Values estimated by a neural network for possibly hypothetical materials (not simulated directly):

| Compound | Functional | Remark | Schottky barrier Φn [eV] |
|---|---|---|---|
| Er₃Si₅/6H-SiC(0001̄) | ML-r2SCAN with HSE06 band edges | this method failed a lab check; 4f levels left out | 1.74 |
| TiCu2Al on F-terminated diamond(111) | ML-r2SCAN with HSE06 band edges | this method failed a lab check | 0.64 |
| Nb₂AlC/germanium(001) | ML-r2SCAN with HSE06 band edges | this method failed a lab check | 0.45 |
| Mg₂Er/zinc oxide (101̄0) | ML-r2SCAN with HSE06 band edges | this method failed a lab check; 4f levels left out | -0.24 |
| ScH2 on c-BN(110) | ML-r2SCAN with HSE06 band edges | this method failed a lab check | 2.98 |
| PtTe on AlGaAs2(001) | ML-r2SCAN with HSE06 band edges | this method failed a lab check | 1.14 |
| MoNi₃/diamond(001) | ML-r2SCAN with HSE06 band edges | this method failed a lab check | 4.36 |
| ScSi on N-terminated diamond(001) | ML-r2SCAN with HSE06 band edges | this method failed a lab check | 3.37 |
| trinickel silicide/gallium arsenide (110) | ML-r2SCAN with HSE06 band edges | this method failed a lab check | 0.55 |
| YCu₂/H-terminated diamond(110) | ML-r2SCAN with HSE06 band edges | this method failed a lab check | 3.99 |
| Nb₃Ir/SiGe(001) | ML-r2SCAN with HSE06 band edges | this method failed a lab check | 0.57 |
| Pt₃Te₄/indium phosphide (001) | ML-r2SCAN with HSE06 band edges | this method failed a lab check | 0.59 |
| Ti₃Pt₅/H-terminated diamond(111) | ML-r2SCAN with HSE06 band edges | this method failed a lab check | 4.63 |
| rhenium diboride/InGaP₂(001) | ML-r2SCAN with HSE06 band edges | this method failed a lab check | 0.73 |
| nickel monoaluminide/silicon(001) | ML-r2SCAN with HSE06 band edges | this method failed a lab check | 0.49 |
| lutetium diboride/germanium(110) | ML-r2SCAN with HSE06 band edges | this method failed a lab check | 0.50 |